Surrogate-model predictions

crystal, case, functional, remark, transition level above valence band (+1/0) [eV]
β-Si3N4, nearest-neighbor pair of a Ga atom occupying a Si site and C at a Si site, surrogate HSE06, shallow levels aren't counted, 0.12